The numbers that follow are not calculations or measurements: all are machine-learned estimates of what the specified method would give. Some random noise has been added.

When the dopant-decorated vacancy Ga2V in elemental silicon is treated with surrogate HSE06, the total complex binding energy (summed formation energies of the neutral constituents minus that of the neutral cluster) is about 2.7 eV.
Within the surrogate HSE06 approximation, the binding energy of the complex (> 0 is attractive) for neutral pair from neutral constituents for the Cu–O complex (Cu$_{Si}$–O$_{i}$) in zircon-type ZrSiO$_{4}$ takes the value 1.5 eV.
The entry for the Cᵢ-Li_Si complex in zinc blende Si₀.₅Ge₀.₅ (atomically ordered alloy) records the surrogate HSE06 E_bind for neutral defects (energy released on pairing) as about 2.0 eV.
Q: What is the surrogate HSE06 binding energy (positive if they attract) (between neutral defects) for N on O's site next to interstitial F in anatase TiO2 (I41/amd)? A: 0.2 eV.
The surrogate HSE06 result for the binding energy (positive means attraction) for neutral defects of the Cl-Cl pair (Cl_O–Cl_O) in rutile TiO₂ is 0.30 eV.
